# Output of a DFT surrogate for possibly hypothetical materials

With ML-r²SCAN, we obtain for AmNa<sub>2</sub>O<sub>4</sub> in I4/mmm an effective mass of electrons of 3.4 m0.
Calculations on Ru<sub>3</sub>Zr<sub>2</sub>Sc in I4<sub>1</sub>md with ML-r²SCAN yield a plasma frequency ω<sub>p</sub> of 5.34 eV.
Calculations on Sc and Si on each other's sites in ScSi12 in I4/mmm (charge: 0) with ML-r²SCAN yield an antisite pair formation energy (nearby sites) of 2.64 eV.
With ML-r²SCAN, we obtain for Zr–Ti–Hf–O glass (19.7 at.% Zr, 10 at.% Ti, 3.7 at.% Hf and 66.7 at.% O) (remark: a learned potential made the glass) a dielectric constant κ (static) of 24.7.
Calculations on the tetragonal InGaP<sub>2</sub>(112) [zincblende (110)]/rhombohedral Ba<sub>3</sub>As<sub>2</sub>O<sub>8</sub>(0001) heterointerface, lattice match 2 with ML-r2SCAN+rVV10 with HSE06 band edges yield a valence band offset of InGaP<sub>2</sub> with respect to Ba<sub>3</sub>As<sub>2</sub>O<sub>8</sub> of 0.94 eV.
With ML-r2SCAN+U, we obtain for AgAs<sub>2</sub>O<sub>4</sub> in C2/c (remark: without LO-TO splitting) a highest phonon wavenumber at q = 0 (without LO–TO splitting) of 811 cm-1.
Calculations on C<sub>3</sub>H<sub>5</sub>NO<sub>3</sub> in P2<sub>1</sub>/c with ML-r2SCAN+rVV10 yield a predicted VBM–CBM gap of 4.62 eV.
Calculations on amorphous SiO2/HfO2 with an oxide layer of 75% Yb and 25% V with ML-r²SCAN (remark: a learned potential made the glass; this method failed a lab check; the HfO2 is largely crystalline) yield a threshold voltage shift ΔV<sub>th</sub> of -0.156 V.